Estimated by a model fitted to DFT

estimated r2SCAN+rVV10 predicts that barium orthovanadate (0001) with an yttrium hexaboride (111) overlayer (remark: this method failed a lab check: work of separation) has a work of interfacial separation of 0.9 J/m2.

estimated r2SCAN+rVV10 gives Fm-3m Cu(111) on Fm-3m Al(111) a work of interfacial separation of 2.98 J/m2.

estimated r2SCAN+rVV10 predicts that TiAlN2(110) [rock salt (100)] with a fcc cobalt(110) overlayer has a work of interfacial separation of 2.58 J/m2.

estimated r2SCAN+rVV10 predicts that TiW(100) [bcc (100)] with a Ni5Ge3(100) overlayer has a work of interfacial separation of 4.98 J/m2.

estimated r2SCAN+rVV10 predicts that Y3Ge5(001) with a TbMg(110) overlayer has a work of interfacial separation of 2.03 J/m2.

estimated r2SCAN+rVV10 predicts that scandium phosphate (100) with a molybdenum diselenide (0001) overlayer has a work of interfacial separation of 0.37 J/m2.

estimated r2SCAN+rVV10 gives Ga4GeO8(20-1) with a NaHoS2(10-14) overlayer a work of interfacial separation of 0.59 J/m2.

estimated r2SCAN+rVV10 gives zinc silicon nitride (010) with a CsS(101) overlayer a work of interfacial separation of 0.43 J/m2.

estimated r2SCAN+rVV10 predicts that F-43m ZnSe(110) on R-3m NaInSe2(01-12) has a work of interfacial separation of 0.5 J/m2.

estimated r2SCAN+rVV10 predicts that indium(III) selenide (10-10) with a hafnium digermanide (010) overlayer (remark: this method failed a lab check: work of separation) has a work of interfacial separation of 1.34 J/m2.

estimated r2SCAN+rVV10 predicts that LaCu2(10-10) with a Ru7B3(0001) overlayer has a work of interfacial separation of 3.86 J/m2.

estimated r2SCAN+rVV10 gives lead fluorobromide (001) with a chromium monoboride (111) overlayer (remark: this method failed a lab check: work of separation) a work of interfacial separation of 0.45 J/m2.

estimated r2SCAN+rVV10 predicts that Ta3B2(110) with an aluminum(111) overlayer has a work of interfacial separation of 4.18 J/m2.

estimated r2SCAN+rVV10 gives Pm-3m RuAl(110) on P4/nmm BiOF(001) (remark: this method failed a lab check: work of separation) a work of interfacial separation of 0.88 J/m2.

estimated r2SCAN+rVV10 gives iron diselenide (101) with a LiPb(11-20) overlayer (remark: this method failed a lab check: work of separation) a work of interfacial separation of 0.82 J/m2.

estimated r2SCAN+rVV10 predicts that iridium oxide (110) with a Sc3InN(110) overlayer has a work of interfacial separation of 4.54 J/m2.

estimated r2SCAN+rVV10 gives ScRh3(111) with a SrSn2As2(0001) overlayer a work of interfacial separation of 1.95 J/m2.

estimated r2SCAN+rVV10 predicts that aluminum(111) on a magnesium silicon nitride (100) substrate (remark: this method failed its lab check) has a work of separation (WoS) of 1.87 J/m2.

estimated r2SCAN+rVV10 gives silicon ditelluride (0001) with a niobium(100) overlayer a work of interfacial separation of 3.31 J/m2.

estimated r2SCAN+rVV10 predicts that TiW(100) [bcc (100)] with a V3S(110) overlayer has a work of interfacial separation of 4.8 J/m2.

estimated r2SCAN+rVV10 gives titanium diantimonide (112) with a magnesium(0001) overlayer a work of interfacial separation of 1.44 J/m2.

estimated r2SCAN+rVV10 predicts that nickel germanide (011) with a Co2FeAl(111) overlayer has a work of interfacial separation of 3.42 J/m2.

estimated r2SCAN+rVV10 gives LaMg3(100) with a Sr3SnO(100) overlayer a work of interfacial separation of 1.5 J/m2.

estimated r2SCAN+rVV10 gives silver aluminum sulfide (110) with a trinickel phosphide (101) overlayer (remark: this method failed a lab check: work of separation) a work of interfacial separation of 1.32 J/m2.

estimated r2SCAN+rVV10 predicts that technetium(0001) with a nickel carbide (11-23) overlayer has a work of interfacial separation of 4.82 J/m2.

estimated r2SCAN+rVV10 gives bismuth oxyiodide (001) with a MgB9N(0001) overlayer a work of interfacial separation of 0.36 J/m2.

estimated r2SCAN+rVV10 predicts that lead(001) on a calcium titanate (100) substrate (remark: this method failed a lab check: a work of adhesion's change between two substrates) has a work of separation (WoS) of 0.41 J/m2.

estimated r2SCAN+rVV10 predicts that I4/mcm W2B(001) on Fd-3m HfMo2(100) has a work of interfacial separation of 5.6 J/m2.

estimated r2SCAN+rVV10 gives Ru4Si3(001) with a titanium trialuminide (112) overlayer a work of interfacial separation of 3.89 J/m2.

estimated r2SCAN+rVV10 predicts that BaAgSb(10-10) with a trimolybdenum silicide (110) overlayer (remark: this method failed a lab check: work of separation) has a work of interfacial separation of 1.83 J/m2.

estimated r2SCAN+rVV10 gives zinc(0001) on a titanium monoboride (101) substrate (remark: this method has passed no lab check, and failed one on pairs that react) a work of separation (WoS) of 2.41 J/m2.

estimated r2SCAN+rVV10 predicts that magnesium telluride (10-10) with a boron(10-11) overlayer has a work of interfacial separation of 1.35 J/m2.